Surrogate-model predictions

Crystal, Symmetry, Case, Theory, Result
diamond cubic Si, Fd-3m, interstitial Mn beside a F interstitial, ML-predicted HSE06, binding energy (positive if they attract) (between neutral defects) 1.8 eV
zinc-blende InP, -, S on the P sublattice as a nearest neighbour of Nb substituting for In, ML-HSE06, binding energy (positive if they attract) (Fermi level at mid-gap) -0.1 eV
polar orthorhombic HfO2, -, interstitial O atom and the Na_Hf substitutional defect on neighbouring sites, estimated HSE06, binding energy (attraction positive) for Na_Hf(-1) + O_i(0) → Na_Hf–O_i(-1) 1.52 eV
4H-SiC, P63mc, B on C's site next to O on Si's site, surrogate HSE06, binding energy associated with B_C(-1) + O_Si(0) → B_C–O_Si(-1) 1.49 eV
monoclinic ZrO2, -, N_O substitution next to a missing Zr atom, ML-predicted HSE06, binding energy (positive if they attract) (N_O(-1) + v_Zr(-2) → N_O–v_Zr(-3)) 1.44 eV
wurtzite AlN, P63mc, Fe on Al's site next to interstitial Co, ML-HSE06, binding energy (Fermi level at mid-gap) 0.67 eV
wurtzite GaN, -, one Ge atom in place of a host Ga atom and a single Zn atom replacing Ga side by side, surrogate HSE06, E_B (neutral) 3.38 eV
corundum (Al2O3), -, one Co atom in an interstitial position paired with the Al monovacancy at nearest-neighbour distance, surrogate HSE06, stabilization energy of the pair in v_Al(0) + Co_i(+2) → v_Al–Co_i(+2) 3.39 eV
α-quartz SiO2, P3221, nearest-neighbor pair of Sc substituting for Si and P at an O site, ML-estimated HSE06, binding energy for all-neutral constituents 3.36 eV
Ge-I, -, B on the Ge sublattice with Sb at a site normally held by Ge as its nearest neighbour, surrogate HSE06, binding energy with pair and constituents neutral 1.09 eV
hexagonal La2O3, P-3m1, gallium replacing an oxygen atom next to a chromium atom at an interstitial site, estimated HSE06, binding energy associated with Ga_O(+5) + Cr_i(+3) → Ga_O–Cr_i(+8) -1.52 eV
beta-Ga2O3, -, Ga-on-O substitution with one Na atom in place of a host Ga atom as its nearest neighbour, ML-estimated HSE06, binding energy of the +4 complex 5.2 eV
"Hf0.5Zr0.5O2 in hafnia's polar orthorhombic form, with Hf and Zr in alternate (001) planes", -, B at a site normally held by Zr and one C atom in an interstitial position side by side, ML-estimated HSE06, charge-conserving binding energy for B_Zr(-1) + C_i(+4) → B_Zr–C_i(+3) 3.4 eV
cubic In2O3, -, Mg on the In sublattice and the I_O substitutional defect on neighbouring sites, ML-HSE06, association energy for I_O(+1) + Mg_In(-1) → I_O–Mg_In(0) 1.02 eV
zinc-blende GaAs, -, vacant Ga site beside a Ni_Ga substitution, ML-HSE06, binding energy (positive if they attract) (Fermi level at the valence band's top) 0.36 eV
β-Si3N4, -, one Fe atom in an interstitial position as a nearest neighbour of the Ca_Si substitutional defect, estimated HSE06, binding energy (attraction positive) for Ca_Si(-2) + Fe_i(+1) → Ca_Si–Fe_i(-1) 1.93 eV